Estimates for ideal, clean interfaces

According to estimated r2SCAN+rVV10, Pm-3n Cr3Si(100) on Pnma ThS2(100) (remark: this method failed a lab check: work of separation) has a work of separation W_sep of 2.29 J/m².
At the estimated r2SCAN+rVV10 level, Cu3NbS4(110) on BiGaO3(001) shows a work of separation W_sep of 0.69 J/m².